| formula | space group | system | theory | remark | result |
|---|---|---|---|---|---|
| Bi2Te2Se | R-3m | H interstitial defect (H_i), at the defect's most favorable μ limit | ML-r2SCAN+rVV10 with HSE06 band edges | further charges may be stable | E_form (EF at midgap) 1.5 eV |
| chromium disilicide | P6_222 | Y atom occupying a Si lattice site (YSi), at the defect's most favorable μ limit | ML-r2SCAN with HSE06 band edges | further charges may be stable | E_form (EF at midgap) 4.4 eV |
| SnMg2GeP4 | I-4 | Bi atom occupying a Sn lattice site (BiSn) | an ML model of the study of a defect (r2SCAN, against HSE06's band edges, with one trapped carrier's self-interaction removed) | further charges may be stable | defect formation energy at mid-gap under the most favorable growth conditions 1.6 eV |
| Bi4Cu3Tm3 | I-43d | H interstitial defect (H_i) | an ML model of the study of a defect (r2SCAN+rVV10, against HSE06's band edges) | further charges may be stable | defect formation energy at mid-gap under the most favorable growth conditions 1.5 eV |
| Cd3Be2Sr4Sb4P2 | R3 | Be-on-Sr antisite defect (BeSr), at the defect's most favorable μ limit | ML-r2SCAN+rVV10 with HSE06 band edges | further charges may be stable | E_form (EF at midgap) 1.7 eV |
| C16H12Cd3N2O16 | P-1 | Cd-on-H antisite defect (CdH), at the defect's most favorable μ limit | ML-r2SCAN with HSE06 band edges | further charges may be stable | E_form (EF at midgap) 1.5 eV |
| Mo2VAlMgO11 | P3m1 | Fe interstitial defect (Fe_i) | an ML model of the study of a defect (r2SCAN, against HSE06's band edges, with one trapped carrier's self-interaction removed) | further charges may be stable | defect formation energy at mid-gap under the most favorable growth conditions 0.3 eV |
| CoAsP | P2_1/c | H interstitial defect (H_i), at the defect's most favorable μ limit | ML-r2SCAN with HSE06 band edges | further charges may be stable | E_form (EF at midgap) 1.6 eV |
| double perovskite PtZnLa2O6 | - | H interstitial defect (H_i), at the defect's most favorable μ limit | ML-r2SCAN with HSE06 band edges | further charges may be stable | E_form (EF at midgap) 1.4 eV |
| Ba2SrO3 | P-3m1 | interstitial H | an ML model of the study of a defect (r2SCAN, against HSE06's band edges) | further charges may be stable | defect formation energy at mid-gap under the most favorable growth conditions 0.3 eV |
| lithium zinc phosphide | P4/nmm | Li interstitial (Li_i), at the defect's most favorable μ limit | ML-r2SCAN with HSE06 band edges | further charges may be stable | E_form (EF at midgap) 1.1 eV |
| Fr2K4Zn2O5 | C2/m | O vacancy, in the growth that favours it most | ML-r2SCAN with HSE06 band edges | further charges may be stable | E_form (EF at midgap) 0.7 eV |
| IrKO2 | R-3m | K interstitial (K_i), at the defect's most favorable μ limit | ML-r2SCAN with HSE06 band edges | further charges may be stable | E_form (EF at midgap) 6.6 eV |
| Al2Si2O7 | C2/m | Al vacancy, in the growth that favours it most | ML-r2SCAN with HSE06 band edges | further charges may be stable | E_form (EF at midgap) 2.8 eV |
| RaB2SbP9 | C2 | Sb interstitial (Sb_i), at the defect's most favorable μ limit | ML-r2SCAN+rVV10 with HSE06 band edges | further charges may be stable | E_form (EF at midgap) 2.4 eV |
| BeSiNP | C2/m | Be-on-Si antisite defect (BeSi), at the defect's most favorable μ limit | ML-r2SCAN with HSE06 band edges | further charges may be stable | E_form (EF at midgap) 1.3 eV |
| CdAg2SiTeSe3 | Cm | Ni interstitial defect (Ni_i) | an ML model of the study of a defect (r2SCAN+rVV10, against HSE06's band edges) | further charges may be stable | defect formation energy at mid-gap under the most favorable growth conditions 1.5 eV |
| Al2MgSiP4 | I-42m | Al vacancy defect (VAl), at the defect's most favorable μ limit | ML-r2SCAN+rVV10 with HSE06 band edges | further charges may be stable | E_form (EF at midgap) 3.5 eV |
| Be2PN3 | Cmc2_1 | Li interstitial defect (Li_i) | an ML model of the study of a defect (r2SCAN, against HSE06's band edges, with one trapped carrier's self-interaction removed) | further charges may be stable | defect formation energy at mid-gap under the most favorable growth conditions 2.9 eV |
| enargite Cu₃AsS₄ | - | substitutional Nd impurity at the Cu site, at the chemical potential limit most favorable to the defect | ML-r2SCAN with HSE06 band edges | further charges may be stable | E_form (EF at midgap) 2.9 eV |
| MgBi2S4 | Fd-3m | Sb atom occupying a Bi lattice site (SbBi) | an ML model of the study of a defect (r2SCAN, against HSE06's band edges, with one trapped carrier's self-interaction removed) | further charges may be stable | defect formation energy at mid-gap under the most favorable growth conditions 0.2 eV |
| TiCa4N4 | P-1 | H interstitial defect (H_i), at the defect's most favorable μ limit | ML-r2SCAN with HSE06 band edges | further charges may be stable | E_form (EF at midgap) 0.3 eV |
| titanium dioxide | I4_1/amd | Rb interstitial defect (Rb_i) | an ML model of the study of a defect (r2SCAN, against HSE06's band edges) | further charges may be stable | defect formation energy at mid-gap under the most favorable growth conditions 4.0 eV |
| Bi4Se3O3 | Pmc21 | interstitial Se, in the growth that favours it most | ML-r2SCAN+rVV10 with HSE06 band edges | further charges may be stable | E_form (EF at midgap) 1.7 eV |